Machine-learning estimates, not calculations

Within surrogate r2SCAN+rVV10, cubic FeNi3 (110)/rhombohedral Sr2NBr (10-14) (remark: this method failed a lab check: work of separation) is found to have a work of interfacial separation of 1.2 J m-2.